Estimates, from a fitted model

Table. ML-estimated transverse sound velocity [km/s].
CoN13W9: 3.12
Zr2SAs0.8Cr0.2: 3.27